compound, symmetry, system, theory, result
rhombohedral Rb3InCrO6, "R-3c, rhombohedral", at 300 K, ML-r²SCAN+U, constant-volume volumetric heat capacity ρc_v 2.2 MJ/(m³ K)
RbCsEuNbO5, P4/nmm, -, ML-r2SCAN, constant-volume specific heat capacity at 298 K 0.34 J/g·K
tetragonal ZrNbCo, "I4mm, tetragonal", -, ML-r2SCAN, interband imaginary permittivity ε″ at 0.75 eV 51
monoclinic La2Li2In3Mg, "Cm, monoclinic", -, ML-r2SCAN, rms Fermi velocity ⟨v_F²⟩^(1/2) 4.2 ×10⁵ m/s